Estimates for ideal, clean interfaces

Pm-3m YbIn(111)/P-3m1 BaMg$_{2}$As$_{2}$(0001) stack by surrogate r²SCAN+rVV10 (remark: this method failed a lab check: work of separation) → separation work 1.14 J m⁻²
P6$_{3}$/mmc Zr$_{3}$Al$_{3}$C$_{5}$(0001)/Fm-3m Co$_{2}$MnSi(111) stack by surrogate r²SCAN+rVV10 → separation work 3.42 J m⁻²